| compound | symmetry | functional | maximum phonon frequency [cm⁻¹] |
|---|---|---|---|
| CoIrSi4 | R-3m, no. 166 | ML-r²SCAN | 427 |
| ZrNb(PO4)3 | R3c, no. 161 | ML-r²SCAN | 1267 |
| Al2VO4 | Pbcm, no. 57 | ML-r2SCAN+U | 858 |
| Bi2O(SO3)2 | P4_2/ncm, no. 138 | ML-r²SCAN | 993 |
| Cd3ZnTe4 | P-43m, no. 215 | ML-r2SCAN+rVV10 | 181 |
| ZnAlCrO4 | Cmc21 | ML-r2SCAN+U | 794 |
| MgMnNi6O14 | P-1, no. 2 | ML-r2SCAN+U | 721 |
| Rb2SrP2O7 | C2/c, no. 15 | ML-r²SCAN | 1196 |
| CaRh2P2 | I4/mmm, no. 139 | ML-r²SCAN | 402 |
| BaCo2O4 | P2_1/m, no. 11 | ML-r2SCAN+U | 670 |
| Mn7Cr2Bi2F26 | Pccn, no. 56 | ML-r2SCAN+U | 579 |
| BaNiInO4 | Pnma | ML-r²SCAN | 641 |
| defect chalcopyrite ZnAl2Se4 | - | ML-r²SCAN | 399 |
| NaSm2MnO6 | P21/c | ML-r²SCAN | 665 |
| CuF2 | C2/m, no. 12 | ML-r²SCAN | 570 |
| OsBr3 | P63/m | ML-r2SCAN+rVV10 | 252 |